## CoF$_2$(110) [P4$_2$/mnm] contacted by Al(110) [Fm$\bar{3}$m]
ML-r²SCAN+rVV10 with HSE06 band edges results
remark: this method failed a lab check
electron barrier: 2.26 eV

## Pnma NiSi(001) on P3121 BaZnO2(10-10)
ML-r²SCAN+rVV10 with HSE06 band edges results
remark: this method failed a lab check
electron barrier: 0.97 eV

## Fm-3m HfN(100) on Pbcn BiVO4(010)
ML-r²SCAN+rVV10 with HSE06 band edges results
remark: this method failed a lab check
electron barrier: 0.28 eV

## Sc$_2$Te$_3$(001) [Fddd] contacted by NiSi(001) [Pnma]
ML-r²SCAN+rVV10 with HSE06 band edges results
remark: this method failed a lab check
electron barrier: 0.20 eV

## ZnTe(110) [F$\bar{4}$3m] contacted by Y$_5$Ge$_3$(0001) [P6$_3$/mcm], lattice match 2
ML-r²SCAN+rVV10 with HSE06 band edges results
remark: this method failed a lab check
electron barrier: 0.86 eV

## SiSe$_2$(010) [Ibam] contacted by Ba$_2$Nb$_5$O$_9$(001) [P4/mmm]
ML-r²SCAN+rVV10 with HSE06 band edges results
remark: this method failed a lab check
electron barrier: 0.28 eV

## Al$_2$O$_3$(01$\bar{1}$2) [R$\bar{3}$c] contacted by MgAu(100) [Pm$\bar{3}$m], lattice match 3
ML-r²SCAN+rVV10 with HSE06 band edges results
remark: this method failed a lab check
electron barrier: 3.29 eV

## Rb$_2$PtS$_2$(011) [Immm] contacted by MgPd(110) [Pm$\bar{3}$m]
ML-r²SCAN+rVV10 with HSE06 band edges results
remark: this method failed a lab check
electron barrier: 0.81 eV

## ZnSnAs$_2$(110) [I$\bar{4}$2d] contacted by FeRh(100) [Pm$\bar{3}$m]
ML-r²SCAN+rVV10 with HSE06 band edges results
remark: this method failed a lab check
electron barrier: 0.17 eV

## RbHoS$_2$(10$\bar{1}$4) [R$\bar{3}$m] contacted by Ti$_5$Se$_4$(110) [I4/m]
ML-r²SCAN+rVV10 with HSE06 band edges results
remark: this method failed a lab check; 4f levels left out
electron barrier: 0.79 eV

## La$_2$SiO$_5$(010) [P2$_1$/c] contacted by V(110) [Im$\bar{3}$m]
ML-r²SCAN+rVV10 with HSE06 band edges results
remark: this method failed a lab check
electron barrier: 1.75 eV

## AlAs(111)A [F$\bar{4}$3m] contacted by ZrGe(110) [Pnma], lattice match 2
ML-r²SCAN+rVV10 with HSE06 band edges results
remark: this method failed a lab check
electron barrier: 0.91 eV

## Cu$_3$VS$_4$(110) [P$\bar{4}$3m] contacted by Pd$_5$B$_2$(100) [C2/c]
ML-r²SCAN+rVV10 with HSE06 band edges results
remark: this method failed a lab check
electron barrier: 0.94 eV

## MoSe$_2$(0001) [P6$_3$/mmc] contacted by NbB(001) [Cmcm]
ML-r²SCAN+rVV10 with HSE06 band edges results
remark: this method failed a lab check
electron barrier: 0.40 eV

## Fm-3m Ag(100) on Fm-3m RbH(100)
ML-r²SCAN+rVV10 with HSE06 band edges results
remark: this method failed a lab check
electron barrier: 0.64 eV

## Sr$_2$TiO$_4$(001) [I4/mmm] contacted by V$_3$Sn(100) [Pm$\bar{3}$n]
ML-r²SCAN+rVV10 with HSE06 band edges results
remark: this method failed a lab check
electron barrier: 0.03 eV